Calculated results with some random noise added

formula; symmetry; system; functional; result
polar orthorhombic HfO2; Pca21; La_Hf substitution next to a Si_Hf substitution; approximate HSE06; ε(0/-1) above the valence band maximum 0.97 eV
α-Al2O3; -; Y_Al-Zn_Al complex; approximate HSE06; transition level above valence band (+1/0) 0.45 eV